Estimated by a model fitted to DFT

wurtzite GaN (space group P63mc), Al on Ga's site next to Re on Ga's site by ML-hybrid DFT (HSE06) -> pair binding energy (neutral pair from neutral constituents, positive means attraction) 0.02 eV
InP, complex of a substitutional Ag impurity at the In site and a substitutional W impurity at the In site (AgIn–WIn) by estimated hybrid DFT (HSE06) -> pair binding energy (neutral pair from neutral constituents, positive means attraction) 2.4 eV
HfO2 (space group Pca21), As on O's site next to F on O's site by ML-estimated hybrid DFT (HSE06) -> pair binding energy (As$_{\mathrm{O}}$′ + F$_{\mathrm{O}}$′ ⇌ (As$_{\mathrm{O}}$-F$_{\mathrm{O}}$)′′, positive means attraction) 0.59 eV
monoclinic ZrO$_{2}$, complex of a substitutional Ag impurity at the Zr site and a substitutional Nb impurity at the Zr site (AgZr–NbZr) by ML-hybrid DFT (HSE06) -> pair binding energy (neutral pair from neutral constituents, positive means attraction) 3.26 eV
anatase (TiO$_{2}$), complex of a substitutional B impurity at the Ti site and a substitutional Mg impurity at the Ti site (BTi–MgTi) by estimated hybrid DFT (HSE06) -> pair binding energy (B$_{\mathrm{Ti}}$′ + Mg$_{\mathrm{Ti}}^{×}$ ⇌ (B$_{\mathrm{Ti}}$-Mg$_{\mathrm{Ti}}$)′, positive means attraction) 0.89 eV
4H-SiC (space group P6$_{3}$mc), complex of a substitutional S impurity at the C site and a substitutional S impurity at the Si site (SC–SSi) by surrogate hybrid DFT (HSE06) -> pair binding energy (neutral pair from neutral constituents, positive means attraction) 1.82 eV
MgO, complex of a substitutional Lu impurity at the Mg site and a substitutional N impurity at the O site (LuMg–NO) by ML-hybrid DFT (HSE06) -> pair binding energy (E$_{F}$ at the CBM, positive means attraction) 0.75 eV
α-CaF$_{2}$, complex of a substitutional Ge impurity at the Ca site and a Mn interstitial defect (Ge$_{\mathrm{Ca}}$–Mn$_{\mathrm{i}}$) by estimated hybrid DFT (HSE06) -> pair binding energy (Ge$_{\mathrm{Ca}}$′ + Mn$_{\mathrm{i}}^{×}$ ⇌ (Ge$_{\mathrm{Ca}}$-Mn$_{\mathrm{i}}$)′, positive means attraction) 2.18 eV
GaAs, complex of a substitutional Nb impurity at the Ga site and a substitutional Se impurity at the As site (NbGa–SeAs) by ML-hybrid DFT (HSE06) -> pair binding energy (E$_{F}$ at the VBM, positive means attraction) -0.67 eV
beta-Si3N4 (space group P63/m), Na on Si's site next to P on Si's site by estimated hybrid DFT (HSE06) -> pair binding energy (Na$_{\mathrm{Si}}^{×}$ + P$_{\mathrm{Si}}^{•}$ ⇌ (Na$_{\mathrm{Si}}$-P$_{\mathrm{Si}}$)$^{•}$, positive means attraction) 0.92 eV
ZnSe, complex of a substitutional Sr impurity at the Zn site and a H interstitial defect (Sr$_{\mathrm{Zn}}$–H$_{\mathrm{i}}$) by ML-hybrid DFT (HSE06) -> pair binding energy (neutral pair from neutral constituents, positive means attraction) 0.14 eV
α-quartz SiO2 (space group P3221), Sr on Si's site next to a vacancy of Si by ML-estimated hybrid DFT (HSE06) -> pair binding energy (neutral pair from neutral constituents, positive means attraction) 4.63 eV
bixbyite In$_{2}$O$_{3}$ (space group Ia-3), complex of a substitutional Be impurity at the In site and an O vacancy (BeIn–VO) by estimated hybrid DFT (HSE06) -> pair binding energy (Be$_{\mathrm{In}}$′ + V$_{\mathrm{O}}^{••}$ ⇌ (Be$_{\mathrm{In}}$-V$_{\mathrm{O}}$)$^{•}$, positive means attraction) 1.74 eV
α-Al$_{2}$O$_{3}$ (space group R-3c), complex of a substitutional N impurity at the O site and a substitutional Te impurity at the O site (NO–TeO) by estimated hybrid DFT (HSE06) -> pair binding energy (N$_{\mathrm{O}}^{••}$ + Te$_{\mathrm{O}}^{••}$ ⇌ (N$_{\mathrm{O}}$-Te$_{\mathrm{O}}$)$^{••••}$, positive means attraction) 1.2 eV
AlN, complex of a substitutional Te impurity at the N site and an Al vacancy (TeN–VAl) by ML-predicted hybrid DFT (HSE06) -> pair binding energy (Te$_{\mathrm{N}}^{•}$ + V$_{\mathrm{Al}}^{•}$ ⇌ (Te$_{\mathrm{N}}$-V$_{\mathrm{Al}}$)$^{••}$, positive means attraction) 5.34 eV
ZnO, complex of a substitutional Br impurity at the O site and a substitutional Sn impurity at the Zn site (BrO–SnZn) by ML-hybrid DFT (HSE06) -> pair binding energy (Br$_{\mathrm{O}}^{•}$ + Sn$_{\mathrm{Zn}}^{•}$ ⇌ (Br$_{\mathrm{O}}$-Sn$_{\mathrm{Zn}}$)$^{••}$, positive means attraction) -0.9 eV
Ge, complex of substitutional B and substitutional Mg (BGe–MgGe) by estimated hybrid DFT (HSE06) -> pair binding energy (B$_{\mathrm{Ge}}$′ + Mg$_{\mathrm{Ge}}$′′ ⇌ (B$_{\mathrm{Ge}}$-Mg$_{\mathrm{Ge}}$)′′′, positive means attraction) -0.39 eV
molybdenite (MoS$_{2}$) (space group P6$_{3}$/mmc), complex of a substitutional Re impurity at the Mo site and a N interstitial defect (Re$_{\mathrm{Mo}}$–N$_{\mathrm{i}}$) by estimated hybrid DFT (HSE06) -> pair binding energy (Re$_{\mathrm{Mo}}^{•}$ + N$_{\mathrm{i}}^{•}$ ⇌ (Re$_{\mathrm{Mo}}$-N$_{\mathrm{i}}$)$^{••}$, positive means attraction) -0.27 eV
HfZrO$_{4}$ (space group Pc), complex of a substitutional Mg impurity at the Hf site and a substitutional Ta impurity at the Zr site (MgHf–TaZr), modeled as an ordered alloy by ML-estimated hybrid DFT (HSE06) -> pair binding energy (Mg$_{\mathrm{Hf}}^{×}$ + Ta$_{\mathrm{Zr}}^{•}$ ⇌ (Mg$_{\mathrm{Hf}}$-Ta$_{\mathrm{Zr}}$)$^{•}$, positive means attraction) 0.28 eV
diamond cubic Si (space group Fd-3m), Ag on Si's site next to interstitial N by ML-predicted hybrid DFT (HSE06) -> pair binding energy (Ag$_{\mathrm{Si}}^{×}$ + N$_{\mathrm{i}}^{•}$ ⇌ (Ag$_{\mathrm{Si}}$-N$_{\mathrm{i}}$)$^{•}$, positive means attraction) 1.16 eV
cassiterite (SnO$_{2}$), complex of a substitutional Ca impurity at the Sn site and a substitutional Mg impurity at the Sn site (CaSn–MgSn) by ML-hybrid DFT (HSE06) -> pair binding energy (neutral pair from neutral constituents, positive means attraction) 1.79 eV
cubic Y2O3 (space group Ia-3), Sn on Y's site next to interstitial H by surrogate hybrid DFT (HSE06) -> pair binding energy (E$_{F}$ at midgap, positive means attraction) -0.02 eV
β-Ga2O3 (space group C2/m), Hf on Ga's site next to Sc on Ga's site by ML-estimated hybrid DFT (HSE06) -> pair binding energy (E$_{F}$ at midgap, positive means attraction) 0.09 eV
sinoite (Si$_{2}$N$_{2}$O), complex of a substitutional Hf impurity at the Si site and a substitutional I impurity at the O site (HfSi–IO) by ML-predicted hybrid DFT (HSE06) -> pair binding energy (Hf$_{\mathrm{Si}}$′′ + I$_{\mathrm{O}}$′ ⇌ (Hf$_{\mathrm{Si}}$-I$_{\mathrm{O}}$)′′′, positive means attraction) 0.39 eV
zinc-blende SiGe (space group F-43m), complex of a substitutional B impurity at the Si site and a substitutional P impurity at the Si site (BSi–PSi), modeled as an ordered alloy by estimated hybrid DFT (HSE06) -> pair binding energy (E$_{F}$ at the VBM, positive means attraction) 0.28 eV
hexagonal La2O3 (space group P-3m1), Sr on La's site next to interstitial vanadium (V, which isn't a vacancy) by ML-predicted hybrid DFT (HSE06) -> pair binding energy (Sr$_{\mathrm{La}}$′ + vanadium$_{\mathrm{i}}^{×}$ ⇌ (Sr$_{\mathrm{La}}$-vanadium$_{\mathrm{i}}$)′, positive means attraction) 0.23 eV
h-BN (space group P63/mmc), In on B's site next to N on B's site by ML-predicted hybrid DFT (HSE06) -> pair binding energy (E$_{F}$ at the VBM, positive means attraction) 0.94 eV
rhombohedral LaAlO$_{3}$, complex of a substitutional Cl impurity at the O site and a substitutional Ta impurity at the La site (ClO–TaLa) by ML-estimated hybrid DFT (HSE06) -> pair binding energy (E$_{F}$ at the CBM, positive means attraction) 0.96 eV
alpha-SnO (space group P4/nmm), Ge on Sn's site next to N on O's site by ML-predicted hybrid DFT (HSE06) -> pair binding energy (Ge$_{\mathrm{Sn}}^{×}$ + N$_{\mathrm{O}}$′ + h⁺ ⇌ (Ge$_{\mathrm{Sn}}$-N$_{\mathrm{O}}$)$^{×}$, positive means attraction) 0.21 eV
CuAu-I ordered InGaAs$_{2}$, complex of a substitutional Zr impurity at the Ga site and a Ga vacancy (ZrGa–VGa), modeled as an ordered alloy by ML-estimated hybrid DFT (HSE06) -> pair binding energy (neutral pair from neutral constituents, positive means attraction) 1.12 eV
GaP, complex of a substitutional Ge impurity at the Ga site and a substitutional Li impurity at the Ga site (GeGa–LiGa) by surrogate hybrid DFT (HSE06) -> pair binding energy (neutral pair from neutral constituents, positive means attraction) 2.58 eV
tetragonal SrTiO3 (space group I4/mcm), As on O's site next to F on O's site by surrogate hybrid DFT (HSE06) -> pair binding energy (As$_{\mathrm{O}}^{•••}$ + F$_{\mathrm{O}}^{•}$ ⇌ (As$_{\mathrm{O}}$-F$_{\mathrm{O}}$)$^{••••}$, positive means attraction) 0.02 eV